Estimated by a model fitted to DFT

- Nb3B4(001) grown on RuB2(110): surrogate r2SCAN+rVV10 work of separation per unit area 4.6 J/m^2
- CuFeO2(01-12) grown on BiOI(001): surrogate r2SCAN+rVV10 work of separation per unit area 0.3 J/m^2
- VRh3(100) grown on AlGaN2(100) [wurtzite (11-20)]: surrogate r2SCAN+rVV10 (remark: this method failed a lab check: work of separation) work of separation per unit area 4 J/m^2
- Ti4O5(001) grown on ZrB2(10-11): surrogate r2SCAN+rVV10 work of separation per unit area 2.9 J/m^2
- Pm-3m CoAl(110) on I4/mmm Bi2O2Se(103): surrogate r2SCAN+rVV10 (remark: this method failed a lab check: work of separation) work of separation per unit area 1.5 J/m^2
- Nb3Ge(100) grown on NbAs(103): surrogate r2SCAN+rVV10 work of separation per unit area 2.9 J/m^2
- fluorite-structured CeO2(110)–Rh(001) interface: surrogate r2SCAN+rVV10 (remark: this method failed a lab check: a work of adhesion's change between two substrates) interface separation energy 2 J/m^2
- Si(100) grown on NaCl(110): surrogate r2SCAN+rVV10 work of separation per unit area 0.5 J/m^2
- Fm-3m Na2O(111) on R-3m RbDyO2(10-11): surrogate r2SCAN+rVV10 work of separation per unit area 0.5 J/m^2
- V5Si3(101) grown on SrPd5(11-21): surrogate r2SCAN+rVV10 work of separation per unit area 4.2 J/m^2
- Pm-3m LuMg(110) on I-42m Cu2CdGeTe4(001): surrogate r2SCAN+rVV10 (remark: this method failed a lab check: work of separation) work of separation per unit area 2 J/m^2
- NiMnSb(111) grown on ZrTe3(10-1): surrogate r2SCAN+rVV10 work of separation per unit area 1.9 J/m^2
- TiRu(100) grown on RbErO2(10-14): surrogate r2SCAN+rVV10 (remark: this method failed a lab check: work of separation) work of separation per unit area 1.7 J/m^2
- Nb2Se(001) grown on TlCl(110): surrogate r2SCAN+rVV10 (remark: this method failed a lab check: work of separation) work of separation per unit area 0.5 J/m^2
- Mg(0001) on HfSi2(111) (C49 structure): surrogate r2SCAN+rVV10 (remark: this method has passed no lab check, and failed one on pairs that react) interface separation energy 1.8 J/m^2
- HfRu(100) grown on BaGeF6(10-10): surrogate r2SCAN+rVV10 (remark: this method failed a lab check: work of separation) work of separation per unit area 2.6 J/m^2